crystal	space group	method	plasma frequency [eV]
Sr2AcZn9	R-3m, #166	ML-r2SCAN	4.26